Output of a DFT surrogate for known or invented materials:

With ML-r2SCAN, we obtain for O4SeSr (space group Cmce) (at 300 kelvin) a median free path ℓ of the phonons that carry heat of 13.0 nm.

Calculations on NiRhSnZn (space group F-43m) with ML-r2SCAN yield a Debye temperature of 210 K.

With ML-r²SCAN+rVV10, we obtain for a tetragonal Cu2ZnGeSe4 (101)/trigonal MgAl2C2 (10-11) stack an interface dipole Δ of 1.21 eV.

With ML-r2SCAN, we obtain for Au2HfNi5 (space group I4/mmm) a volume-normalised absorption cross-section of a small spherical particle in water over 400–700 nm of 14.1 μm²/μm³.

With ML-r²SCAN+rVV10 shifted to the HSE06 gap, we obtain for Br4I2PdRb2 (space group I4/mmm) a direct contribution to the absorption coefficient at 589 nm of 43.7 per μm.

Calculations on PSe4Y (space group P1) with ML-r²SCAN+rVV10 and r²SCAN yield a hole polaron effective mass of 1.43 m₀.

With ML-r²SCANh, we obtain for Ag8Al15Cu8S32Tl (space group P-4) a density of 3.90 g/cm3.

Calculations on Cu6MnPd (space group Fm-3m) with ML-r2SCAN yield a formation energy with SOC of -0.07 eV atom⁻¹.

With ML-r2SCAN, we obtain for Ca8AgIn2 (space group C2/m) a 550 nm reflectance of 57.6 %.

With ML-r2SCAN, we obtain for Ga4Pt4Sr3 (space group Immm) a resistivity × MFP along the best axis of 14.0 ×10⁻¹⁶ Ω m².

With ML-r²SCAN+U, we obtain for CrLaO6Te (space group P312) a polaron binding energy Ep (holes) of 293 meV.

With ML-r2SCAN, we obtain for Ca2Ge2Rh (space group C2/m) a Poisson ratio of 0.245.

With ML-r²SCAN+SOC, we obtain for BiC2O6Tl (space group C2/c) a valence-band spin splitting Δv of 0.00 meV.

With ML-r2SCAN, we obtain for In4IrRhY2 (space group Amm2) a dip reflectance of 46.6 %.

Calculations on amorphous Bi67Cd33 oxide with ML-r²SCAN with HSE06's shift (remark: a learned potential made the glass; this method failed a lab check) yield a refractive index at 633 nm of 2.298.

Calculations on As2NbO10Ta (space group P-1) with ML-r2SCAN yield a vibrational free energy at 600 K of -28 meV per atom.